ML-r2SCAN gives Cd3Mg2O2Se2S [Cm] an electronic permittivity by r2SCAN of 5.17.